Estimates, from a fitted model

# ML-estimated Debye temperature [K]; ML-estimated compression modulus [GPa]; ML-estimated shear modulus [GPa]; ML-estimated total thermal conductivity [W/(cm K)]; ML-estimated atomic volume [Å³]
Ir₂CoO₆, 446 260 84 0.303 10.4
SrCaGe₄, 288 53 30.9 0.0257 24
Hf₀.₁₁Nb₀.₈₉, 242 160 33.5 0.250 18.5
Sr₂Al₂Sn₂Se₉, 207 32 17.3 0.0073 28
Ba₂ReSnO₆, 420 160 80 0.0377 13.8
LaMnFe₄ (Cmcm), 297 100 42.0 0.075 15.7
TiNiBi, 273 110 50 0.079 18.4
YPPt, 287 130 55 0.134 18.6
In₆Ni₆C, 298 130 53 0.253 15.7
HfPTa, 353 190 112 0.183 16.6
HgOsRh, 261 200 77 0.215 16.0
CdSiNi₃, 337 160 65 0.207 12.6
MnSnP, 326 66 42.7 0.093 18.4
EuSnAg₂S₄, 189 42 16.7 0.0065 23
CoWTa, 339 280 110 0.144 14.7
Rb₁.₄₄Mn₁.₂₇Ti₆.₇₃O₁₆, 508 130 58 0.0211 12.5